## CsGe₂Cl₅ (010) in Pmn2₁
ML-DFT (r2SCAN) results
ionization energy: 6.26 eV

## C₁₀H₇BrN₂ (30-2) in P2₁/c
ML-DFT (r2SCAN) results
ionization energy: 5.59 eV

## Zn₂BiNbO₆ (111) in Fm-3m
ML-DFT (r2SCAN) results
ionization energy: 5.60 eV

## O3-potassium chromium disulfide (0001)
ML-r²SCAN+rVV10 results
ionization energy: 1.43 eV

## CaCdSi₂P₄ (110) in I-4
ML-DFT (r2SCAN) results
ionization energy: 5.09 eV

## TiGe2W2SO15 in P21/m, (10-2) surface
ML-r²SCAN+rVV10 results
ionization energy: 8.50 eV

## Bi₈Al₂CrSi₉O₃₆ (01-1) in P1
ML-DFT (r2SCAN) results
ionization energy: 6.77 eV

## Rb₇Tl₇O₁₂(O₂)₂ (001) in Cmcm
ML-r²SCAN+U results
ionization energy: 4.34 eV

## Ca₄(CN₂)N₂ (110) in Pnma
ML-DFT (r2SCAN) results
ionization energy: 2.78 eV

## AgTi₂N₃ (001) in Cmcm
ML-DFT (r2SCAN) results
ionization energy: 5.00 eV

## NbSbF10 in P-1, (001) surface
ML-r²SCAN+rVV10 results
ionization energy: 10.27 eV

## Co₂Ti₂O₇ (100) in I4/m
ML-DFT (r2SCAN) results
ionization energy: 6.64 eV

## lithium tetraselenophosphate (110) in Pmn2₁
ML-r²SCAN+rVV10 results
ionization energy: 5.72 eV

## Cs₄Re₂O₉ (001) in P4/n
ML-DFT (r2SCAN) results
ionization energy: 4.82 eV

## K₇O₂I₂Cl (101) in I4/mmm
ML-r²SCAN+rVV10 results
ionization energy: 2.62 eV

## AlIn₄Sb₃Cl₁₆ (011) in P2₁2₁2₁
ML-DFT (r2SCAN) results
ionization energy: 6.71 eV

## Rb₄Ca₃Cl₁₀ (103) in I4/mmm
ML-r²SCAN+rVV10 results
ionization energy: 6.40 eV

## K₂ScSbSe₄ (10-17) in R-3m
ML-r²SCAN+rVV10 results
ionization energy: 4.11 eV

## C6O3N6 in P212121, (010) surface
ML-DFT (r2SCAN) results
ionization energy: 8.44 eV

## Sn(OH)N (010) in Cmc2₁
ML-r²SCAN+rVV10 results
ionization energy: 4.78 eV

## SnGeN2 in I-42d, (110) surface
ML-r²SCAN+rVV10 results
ionization energy: 5.01 eV

## Zn2Be3Se5 in C2, (30-1) surface
ML-r²SCAN+rVV10 results
ionization energy: 6.18 eV

## Sr₂Pa₃IO₁₃ (10-11) in R-3
ML-DFT (r2SCAN) results
ionization energy: 6.30 eV

## Zn₂Bi₂O₂Te₃ (31-2) in C2/m
ML-r²SCAN+rVV10 results
ionization energy: 4.91 eV

## YInS₃ (121) in Pnma
ML-DFT (r2SCAN) results
ionization energy: 6.27 eV

## Li₃Y₂RuO₇ (10-13) in P-3m1
ML-DFT (r2SCAN) results
ionization energy: 4.79 eV

## Li₃Nb₃TeO₁₂ (0001) in R3
ML-DFT (r2SCAN) results
ionization energy: 7.36 eV

## K₃Ca₂Mg₂F₁₁ (02-1) in P-1
ML-DFT (r2SCAN) results
ionization energy: 7.66 eV

## BeH₄N₃F₉ (100) in P2₁/c
ML-r²SCAN+rVV10 results
ionization energy: 8.82 eV

## NaTlS (100) in Pnma
ML-DFT (r2SCAN) results
ionization energy: 4.02 eV

## Ra₃V₂O₈ (112) in I4₁22
ML-DFT (r2SCAN) results
ionization energy: 5.35 eV

## BeGaSiBN₄ (112) in I-4
ML-DFT (r2SCAN) results
ionization energy: 5.62 eV